Estimates for ideal, clean interfaces

Task: estimate the estimated r2SCAN+rVV10 result for a film of hexagonal pentatitanium trisilicide (10-11) on cubic sodium(110).
Answer: work of separation 1.15 J/m²